These calculated values have been blurred a little, so none is exact

Within approximate HSE06, a Sc_Ga substitution beside S in place of one N atom in wurtzite GaN (P63mc) is found to have a binding energy (positive if they attract) (S_N(+1) + Sc_Ga(0) → S_N–Sc_Ga(+1)) of 0.06 eV. Within approximate HSE06, the Al_La-Si_La pair in hexagonal La2O3 is found to have a binding energy of the pair in charge state +1 of 0.04 eV. Mg on Hf's site next to N on O's site in baddeleyite-type HfO2 was studied in approximate HSE06, where its neutral complex dissociation energy equals 2.92 eV. Sc at an Al site paired with substitutional Ti on the Al sublattice in wurtzite AlN was studied in approximate HSE06, where its binding energy (positive if they attract) (Sc_Al(0) + Ti_Al(+1) → Sc_Al–Ti_Al(+1)) equals 0.16 eV. A complex of a C atom occupying an O site and Zr at an Al site in alpha-Al2O3 (R-3c) was studied in approximate HSE06, where its complex binding energy, C_O(0) + Zr_Al(+1) → C_O–Zr_Al(+1) equals 0.29 eV. Within approximate HSE06, the nearest-neighbour pair of a vacancy on the Si sublattice and an extra F atom between lattice sites in 4H-SiC (P63mc) (remark: v_Si–F_i can rearrange into a lower defect; v_Si can rearrange into a lower defect) is found to have a stabilization energy of the pair in v_Si(-1) + F_i(-1) → v_Si–F_i(-2) of 2.64 eV. The nearest-neighbour configuration of an extra H atom between lattice sites and Nb at a site normally held by Zr in monoclinic ZrO2 was studied in approximate HSE06, where its binding energy (positive if they attract) (Nb_Zr(+1) + H_i(+1) → Nb_Zr–H_i(+2)) equals -0.76 eV.